Rough figures, taken from calculations and perturbed at random

4H-SiC, single S atom replacing C directly beside the S_C substitutional defect
functional: approximate HSE06
binding energy for S_C(+1) + S_C(+1) → S_C–S_C(+2): 0 eV

alpha-Al2O3 [R-3c], Ga on Al's site
functional: approximate HSE06
remark: some electrons of Ga_Al(-2) may be the host's own
depth of the 0/-2 level below the CBM: 0.89 eV